- CsBiO2 [C2/c, No. 15]: ML-r²SCAN+rVV10 electron effective mass m* 0.89 m_0
- Cu2MgSiTe4 [I-42m, No. 121], vacant Cu site: ML-DD-RSH-CAM (remark: further charges may be stable) (0/-) CTL above the VBM 0.04 eV
- Ag2CuSbSe2S2 [P1], (10-2) surface: ML-r²SCAN+rVV10 E_vac − E_VBM 5.42 eV
- amorphous (SiO2)0.51(GeO2)0.24(ZnO)0.25: ML-r²SCAN+rVV10 (remark: a learned potential made the glass) Young's modulus E 60 GPa